{"compound": "a-Al₀.₄Si₀.₃₂Zr₀.₂₈O₀.₇₂N₀.₇₂", "method": "ML-r2SCAN+rVV10", "remark": "a learned potential made the glass", "mass density (ρ) [g/cm³]": 3.86}
{"compound": "Y₆₅Sc₁₃B₂₂ metallic glass", "method": "ML-DFT (r2SCAN)", "remark": "a learned potential made the glass", "mass density (ρ) [g/cm³]": 4.22}
{"compound": "Nb₃₃Fe₃₂B₃₅ metallic glass", "method": "ML-DFT (r2SCAN)", "remark": "a learned potential made the glass", "mass density (ρ) [g/cm³]": 7.46}
{"compound": "a-(HfO₂)₀.₆₄₁(SiO₂)₀.₂₇₂(Nb₂O₅)₀.₀₈₇", "method": "ML-r2SCAN+rVV10", "remark": "a learned potential made the glass", "mass density (ρ) [g/cm³]": 6.65}
{"compound": "a-Ga₂₇Te₄₀Se₃₃", "method": "ML-r2SCAN+rVV10", "remark": "a learned potential made the glass", "mass density (ρ) [g/cm³]": 5.11}
{"compound": "a-Si₀.₇₁La₀.₁₆Zr₀.₁₃O₁.₁₄₇N₀.₅₁₅", "method": "ML-r2SCAN+rVV10", "remark": "a learned potential made the glass", "mass density (ρ) [g/cm³]": 3.76}
{"compound": "amorphous Hf45Y40Ta15 oxide", "method": "ML-r2SCAN+rVV10", "remark": "a learned potential made the glass", "mass density (ρ) [g/cm³]": 7.71}
{"compound": "a-(Sc₂O₃)₀.₃₂₃(Y₂O₃)₀.₂₅₂(TiO₂)₀.₂₅₂(ZrO₂)₀.₁₇₃", "method": "ML-r2SCAN+rVV10", "remark": "a learned potential made the glass", "mass density (ρ) [g/cm³]": 4.57}
{"compound": "amorphous Cu66Y34 oxide", "method": "ML-r2SCAN+rVV10", "remark": "a learned potential made the glass", "mass density (ρ) [g/cm³]": 5.50}
{"compound": "a-Si₀.₆₂Y₀.₂₄W₀.₁₄O₀.₃₈₃N₁.₀₉₁", "method": "ML-r2SCAN+rVV10", "remark": "a learned potential made the glass", "mass density (ρ) [g/cm³]": 4.63}
{"compound": "a-Ta₂₂Sb₂₁Te₁₇S₄₀", "method": "ML-r2SCAN+rVV10", "remark": "a learned potential made the glass", "mass density (ρ) [g/cm³]": 6.21}
{"compound": "amorphous Co81Si10Sr9", "method": "ML-DFT (r2SCAN)", "remark": "a learned potential made the glass", "mass density (ρ) [g/cm³]": 7.23}
{"compound": "a-(HfO₂)₀.₆₂₃(ZrO₂)₀.₂₈₄(Al₂O₃)₀.₀₉₃", "method": "ML-r2SCAN+rVV10", "remark": "a learned potential made the glass", "mass density (ρ) [g/cm³]": 7.60}
{"compound": "a-(Ta₂O₅)₀.₂₅₈(GeO₂)₀.₃₇₇(ZrO₂)₀.₂₅₂(HfO₂)₀.₁₁₃", "method": "ML-r2SCAN+rVV10", "remark": "a learned potential made the glass", "mass density (ρ) [g/cm³]": 6.29}
{"compound": "amorphous In70Hf21Sr9 oxide", "method": "ML-r2SCAN+rVV10", "remark": "a learned potential made the glass", "mass density (ρ) [g/cm³]": 7.20}
{"compound": "Fe₅₆Cr₇Mo₇B₃₀ metallic glass", "method": "ML-DFT (r2SCAN)", "remark": "a learned potential made the glass", "mass density (ρ) [g/cm³]": 7.32}
{"compound": "amorphous Sb22Si7Te56Se15", "method": "ML-r2SCAN+rVV10", "remark": "a learned potential made the glass", "mass density (ρ) [g/cm³]": 5.36}
{"compound": "a-(ZrO₂)₀.₄₉₇(TiO₂)₀.₃₄₇(Bi₂O₃)₀.₁₅₆", "method": "ML-r2SCAN+rVV10", "remark": "a learned potential made the glass", "mass density (ρ) [g/cm³]": 6.08}
{"compound": "a-Fe₅₉Cu₂₅Zr₇S₉", "method": "ML-DFT (r2SCAN)", "remark": "a learned potential made the glass", "mass density (ρ) [g/cm³]": 7.50}
{"compound": "a-(SiO₂)₀.₇₁₆(B₂O₃)₀.₁₇₃(Na₂O)₀.₀₆₂(HfO₂)₀.₀₄₉", "method": "ML-r2SCAN+rVV10", "remark": "a learned potential made the glass", "mass density (ρ) [g/cm³]": 2.40}
{"compound": "amorphous Zr34La31Mg24Hf11 oxynitride with 42% N", "method": "ML-r2SCAN+rVV10", "remark": "a learned potential made the glass", "mass density (ρ) [g/cm³]": 5.84}
{"compound": "a-(Nb₂O₅)₀.₆₀₆(Al₂O₃)₀.₂₂₉(TiO₂)₀.₁₆₅", "method": "ML-r2SCAN+rVV10", "remark": "a learned potential made the glass", "mass density (ρ) [g/cm³]": 4.08}
{"compound": "a-Zr₀.₅₈Hf₀.₄₂O₁.₅₃N₀.₃₁₃", "method": "ML-r2SCAN+rVV10", "remark": "a learned potential made the glass", "mass density (ρ) [g/cm³]": 7.31}
{"compound": "a-(Y₂O₃)₀.₄₆(BaO)₀.₅₄", "method": "ML-r2SCAN+rVV10", "remark": "a learned potential made the glass", "mass density (ρ) [g/cm³]": 5.16}